Approximate values from a learned model for materials that may not exist (not simulated directly)

When the PtS₂ monolayer/Re(0001) interface is calculated with ML-r²SCAN+rVV10 with HSE06 band edges (remark: this method failed a lab check), the electron barrier height is 1.2 eV.
When the GaS monolayer/TaN(100) interface is calculated with ML-r²SCAN+rVV10 with HSE06 band edges (remark: this method failed a lab check), the electron barrier height is 0.7 eV.
We ran ML-r²SCAN+rVV10 with HSE06 band edges on the MoSi₂N₄ monolayer/Ni(111) interface (remark: this method failed a lab check) and found that its electron barrier height is 0.2 eV.
When monolayer PdSe2 on ZrSiTe is calculated with ML-r²SCAN+rVV10 with HSE06 band edges (remark: this method failed a lab check), the electron barrier height is 1.2 eV.
We ran ML-r²SCAN+rVV10 with HSE06 band edges on monolayer TiS3 on Ti2CCl2 (remark: this method failed a lab check) and found that its electron barrier height is 0.3 eV.
When the MoSi₂N₄ monolayer/HfTe₂ interface is calculated with ML-r²SCAN+rVV10 with HSE06 band edges (remark: this method failed a lab check), the electron barrier height is 1.2 eV.
We ran ML-r²SCAN+rVV10 with HSE06 band edges on the SnSe monolayer/Y(0001) interface (remark: this method failed a lab check) and found that its electron barrier height is 0.7 eV.
When the α-In₂Se₃ monolayer (octahedral In down)/Ni(100) interface is calculated with ML-r²SCAN+rVV10 with HSE06 band edges (remark: this method failed a lab check), the electron barrier height is 0.0 eV.
We ran ML-r²SCAN+rVV10 with HSE06 band edges on the WSe₂ monolayer/TaN(100) interface (remark: this method failed a lab check) and found that its electron barrier height is 0.4 eV.
We ran ML-r²SCAN+rVV10 with HSE06 band edges on monolayer ZrNCl on Zn(0001) (remark: this method failed a lab check) and found that its electron barrier height is 0.2 eV.
When the HfSe₂ monolayer/Au(111) interface is calculated with ML-r²SCAN+rVV10 with HSE06 band edges (remark: this method failed a lab check), the electron barrier height is 0.2 eV.
We ran ML-r²SCAN+rVV10 with HSE06 band edges on monolayer GaTe on Co(10-10) (remark: this method failed a lab check) and found that its electron barrier height is 0.6 eV.